In place of calculations or measurements, all entries below give a machine-learned model's estimate of what the named method would yield. Some random noise has been added.

Within the ML-estimated HSE06 hybrid DFT approximation, the association energy (energy released on pairing, with all species neutral) for a pair of adjacent defects in ML tungsten diselenide comprising the V_Se defect and Na occupying one W site takes the value about 1.3 eV.
Modelling a complex of an oxygen interstitial and tin at the zinc position in ZnO with ML-estimated HSE06 hybrid DFT, one finds that the binding energy (positive if they attract) (between neutral defects) is about 2.6 eV.
[ML-estimated HSE06 hybrid DFT] The E$_{bind}$ (neutral defects, positive = bound) for Be on Zn's site next to Sb on S's site in zinc-blende ZnS (F-43m) is 0.5 eV.
Going by ML-estimated HSE06 hybrid DFT, the pair stabilization energy (energy saved by combining two neutral defects into a neutral complex) for Se on the S sublattice and an added Zr atom on top of the layer side by side in ML molybdenum disulfide should be 0.7 eV.
For the binding energy (positive if they attract) (between neutral defects) of a Cl interstitial defect complexed with a vanadium interstitial defect in wurtzite BeO (P6₃mc, hexagonal), ML-estimated HSE06 hybrid DFT yields 4.97 eV.
Note that the ML-estimated HSE06 hybrid DFT pairing energy (energy cost of separating the pair) for neutral pair from neutral constituents for a defect pair of H at an interstitial site and a substitutional Na impurity at the N site in sinoite (disilicon dinitride oxide) is about 4.06 eV.
For the complex binding energy for neutral defects (> 0 is attractive) of a nitrogen interstitial defect next to a hafnium interstitial defect in zinc oxide (ZnO), ML-estimated HSE06 hybrid DFT yields 4.62 eV.
Our ML-estimated HSE06 hybrid DFT estimate of the binding energy (positive if they attract) (between neutral defects) for the Cu–Pd complex (Cu$_{\mathrm{Y}}$–Pd$_{\mathrm{i}}$) in C-type Y$_2$O$_3$ is about 5.6 eV.
For reference, the ML-estimated HSE06 hybrid DFT binding energy E_b (energy cost of separating the pair) for neutral defects for S on Se's site next to interstitial Mn in zinc-blende ZnSe (F-43m) is 0.28 eV.
